A fitted model's guesses.

We ran ML-r2SCAN on Si and V on each other's sites in V6Si5 (space group Ibam) (charge: 0) and found that its swap energy ΔE_swap for two nearby atoms is 3.14 eV.